Machine-learning estimates, not calculations

Q: What does estimated HSE06 give for La on Hf's site next to a vacancy of Hf in monoclinic HfO2 (space group P21/c)?
A: The binding energy (neutral defects, > 0 is attractive) is 1.35 eV.